Surrogate-model predictions (not calculations):

ML-r2SCAN shifted to the HSE06 gap run on hexagonal Cd2Ge3O8 (#186) finished: real part of the refractive index for E ∥ c at 589 nm = 1.92
ML-r2SCAN+rVV10 shifted to the HSE06 gap run on RbGaO2 (R-3m) finished: real part of the refractive index for E ∥ c at 589 nm = 1.84
ML-r2SCAN shifted to the HSE06 gap run on tetragonal SrGe3B2S10 (#115) finished: real part of the refractive index for E ∥ c at 589 nm = 2.34
ML-r2SCAN+rVV10 shifted to the HSE06 gap run on CuPS4 (C2/c) finished: real part of the refractive index for E ∥ c at 589 nm = 2.70
ML-r2SCAN shifted to the HSE06 gap run on rhombohedral K4Na2TiGe4O13 (#160) finished: real part of the refractive index for E ∥ c at 589 nm = 1.68
ML-r2SCAN shifted to the HSE06 gap run on rhombohedral Na3MnRh3S8 (#166) finished: real part of the refractive index for E ∥ c at 589 nm = 2.94
ML-r2SCAN+rVV10 shifted to the HSE06 gap run on orthorhombic La2S2IBr (#25) finished: real part of the refractive index for E ∥ c at 589 nm = 2.22
ML-r2SCAN+U shifted to the HSE06 gap run on monoclinic Mg2FeO3 (#11) finished: real part of the refractive index for E ∥ c at 589 nm = 1.89
ML-r2SCAN+rVV10 shifted to the HSE06 gap run on orthorhombic RbGeF3 (#33) finished: real part of the refractive index for E ∥ c at 589 nm = 1.58
ML-r2SCAN+rVV10 shifted to the HSE06 gap run on orthorhombic Cs2MgZnAs2 (#72) finished: real part of the refractive index for E ∥ c at 589 nm = 3.34
ML-r2SCAN+rVV10 shifted to the HSE06 gap run on tetragonal LiICl (#139) finished: real part of the refractive index for E ∥ c at 589 nm = 3.03
ML-r2SCAN+rVV10 shifted to the HSE06 gap run on orthorhombic Ba2BiLaSe5 (#36) finished: real part of the refractive index for E ∥ c at 589 nm = 3.08
ML-r2SCAN+rVV10 shifted to the HSE06 gap run on rhombohedral NaAg2GaBr6 (#146) finished: real part of the refractive index for E ∥ c at 589 nm = 2.06
ML-r2SCAN shifted to the HSE06 gap run on monoclinic Rb3RuF6 (#14) finished: real part of the refractive index for E ∥ c at 589 nm = 1.51
ML-r2SCAN shifted to the HSE06 gap run on CsMoO2(VO4) (Fddd) finished: real part of the refractive index for E ∥ c at 589 nm = 2.07
ML-r2SCAN+rVV10 shifted to the HSE06 gap run on orthorhombic SrSe3 (#63) finished: real part of the refractive index for E ∥ c at 589 nm = 3.18
ML-r2SCAN+rVV10 shifted to the HSE06 gap run on N12H9LuO6 (Pmc21) finished: real part of the refractive index for E ∥ c at 589 nm = 1.73
ML-r2SCAN+rVV10 shifted to the HSE06 gap run on RbPSeS2 (Immm) finished: real part of the refractive index for E ∥ c at 589 nm = 2.40
ML-r2SCAN shifted to the HSE06 gap run on AgMgLaF6 (P42nm) finished: real part of the refractive index for E ∥ c at 589 nm = 1.52
ML-r2SCAN shifted to the HSE06 gap run on monoclinic Zn7O2(PO6)(PO4) (#8) finished: real part of the refractive index for E ∥ c at 589 nm = 1.78
ML-r2SCAN+rVV10 shifted to the HSE06 gap run on NaPbAs (P63mc) finished: real part of the refractive index for E ∥ c at 589 nm = 3.86
ML-r2SCAN+U shifted to the HSE06 gap run on orthorhombic potassium hypochromate (K3CrO4) (#19) finished: real part of the refractive index for E ∥ c at 589 nm = 1.75
ML-r2SCAN+rVV10 shifted to the HSE06 gap run on orthorhombic Be2TeSe (#65) finished: real part of the refractive index for E ∥ c at 589 nm = 2.61
ML-r2SCAN shifted to the HSE06 gap run on monoclinic Gd2TiO5 (#14) finished: real part of the refractive index for E ∥ c at 589 nm = 2.02